Machine-learning estimates for real and hypothetical materials (not first-principles results)

PtAg2Au in C2/m, No. 12, V_Pt migration, path: the easiest by ML-r2SCAN on a learned potential's paths → activation energy for migration 1.54 eV